The following values are all machine-learning estimates of the named functional's results, rather than calculations or measurements. Some random noise has been added.

For a single Au interstitial at the plane of contact between amorphous Ga2O3 and Ge(001) (remark: an idealized interface; a learned potential made the glass), we find the ML-estimated r2SCAN best-site segregation energy (interface minus semiconductor interior) to be about -1.8 eV.
Evaluating the interface segregation energy (lowest-energy interface site minus semiconductor bulk site) for an interstitial Co atom at the amorphous Ti0.8B0.2O1.63N0.18/SiGe(001) interface (remark: an idealized interface; a learned potential made the glass) with ML-estimated r2SCAN gives -0.46 eV.
For an interface between VGe2 and SiGe(001) containing B at a site normally held by Si (remark: an idealized interface), the dopant segregation energy at the ML-estimated r2SCAN level of theory is about 0.15 eV.
In the ML-estimated r2SCAN description of ZrGe2 (C49) on SiGe(110) with the C interstitial at the interface (remark: an idealized interface), the best-site segregation energy is about -2.5 eV.
The table lists the ML-estimated r2SCAN bulk-to-interface transfer energy (dopant energy at the best interface site minus that in the semiconductor) for Sb at a site normally held by Si at the interface that Si(001) forms with CaBi2 (remark: an idealized interface) as -2.1 eV.
If ML-estimated r2SCAN is used for substitutional P on the Si site sitting between the amorphous Al0.9Mg0.1O1.45 film and the SiGe(001) surface (remark: an idealized interface; a learned potential made the glass), the resulting segregation energy per dopant atom is -1.0 eV.
Within the ML-estimated r2SCAN approximation, the minimum segregation energy (interface minus semiconductor interior, at the most favourable site) for the Nb interstitial located at the Si(111)/YGa2 (relaxed from COD 1523117) boundary (remark: an idealized interface) takes the value -1.0 eV.
ML-estimated r2SCAN puts the best-site segregation energy for Ru at an interstitial site placed at the Cd (hcp)-on-Ge(001) interface (remark: an idealized interface) at -1.89 eV.
Estimated segregation energy for the Ag interstitial at the interface that Si(110) forms with In (remark: an idealized interface) (ML-estimated r2SCAN): -2.6 eV.
This section concerns P occupying one Si site at the Y3Ge5/Si(111) interface (remark: an idealized interface), whose interfacial segregation energy in ML-estimated r2SCAN is -0.6 eV.
ML-estimated r2SCAN predicts the segregation energy for the Al_i defect at the buried interface of ZrMo2-covered Ge(111) (remark: an idealized interface) to be -2.4 eV.
The ML-estimated r2SCAN functional places the energy of segregation (dopant at the optimal interface site minus dopant in the semiconductor) for Sn substituting for Si at the Si(110) face beneath a layer of PtGe2 (remark: an idealized interface) at -0.8 eV.
What does ML-estimated r2SCAN give for the dopant segregation energy (positive if the dopant prefers the semiconductor interior to every interface site) of the Bi_Si substitutional defect placed at the Pd2B-on-Si(001) interface (remark: an idealized interface)? -0.91 eV.
With exchange and correlation described by ML-estimated r2SCAN, the segregation energy (energy change on moving the dopant from inside the semiconductor to its most stable interface site) for interstitial Li at the junction of NiSi2 and Ge(001) (remark: an idealized interface) is -0.9 eV.
The ML-estimated r2SCAN result for the solute segregation energy (energy with the dopant at its preferred interface site less that with it in the semiconductor) of one Ga atom in place of a host Si atom located at the SiGe(001)/Lu (hcp) boundary (remark: an idealized interface) is about -0.1 eV.
The ML-estimated r2SCAN segregation energy (final minus initial energy as the dopant leaves the semiconductor interior for the best interface site) for a single As atom replacing Si at the plane of contact between amorphous Hf0.5Zr0.5O1.45N0.36 and Si(001) (remark: an idealized interface; a learned potential made the glass) is about -1.0 eV.
